Output of a DFT surrogate for possibly hypothetical materials (not first-principles results).

Crystal; Symmetry; System; Functional; Migration barrier [eV]
Gd3Lu5O12; Ia-3d; Gd migration by the vacancy mechanism, charge: 3, path: the easiest; ML-HSE06 on a learned potential's paths; 2.75